# Predictions of a model fitted to DFT for real and hypothetical materials (not simulated directly)

Sc2TeSe2 [Immm] by ML-r2SCAN and r2SCAN+rVV10 -> static permittivity 21.6
NbScO3 [Cmcm] by ML-r2SCAN+U and HSE06 -> static permittivity 16.7
SnO(SeO3) [Pc] by ML-PBEsol+U -> static permittivity 10.4
CdHf2SrSi2O10 [P-1] by ML-HSE06 -> static permittivity 15.8
AlGaCd2Sb2Te2 [Pm] by ML-r2SCAN and r2SCAN+rVV10 -> static permittivity 12.4
IrSbTe [P2_13] by ML-r²SCAN -> static permittivity 23.9
NiF2 [R-3m] by ML-r2SCAN+U+rVV10 and HSE06 -> static permittivity 4.61
Cr2Mg2Ca3S8 [P2/c] by ML-r2SCAN and HSE06 -> static permittivity 14.7
SiNF [Cmc2_1] by ML-r2SCAN and r2SCAN+rVV10 -> static permittivity 4.67
CuBeOCl [Pmc21] by ML-r²SCAN -> static permittivity 7.0
ReSi2O15P3 [P-1] by ML-r2SCANh -> static permittivity 5.77
Na3PO2S2 [Pbca] by ML-r²SCAN -> static permittivity 6.46